Rough figures, taken from calculations and perturbed at random

monoclinic ZrO2 (P21/c), Cl_O substitutional defect and the Sc_Zr substitutional defect on neighbouring sites
functional: approximate HSE06
neutral complex dissociation energy: 5.21 eV

HfZrO4 (Pc), F on O's site next to Si on Hf's site, an ordered alloy
functional: approximate HSE06
remark: some electrons of F_O–Si_Hf(-3) may be the host's own; some electrons of Si_Hf(-2) may be the host's own
binding energy of the pair in charge state -3: 0.95 eV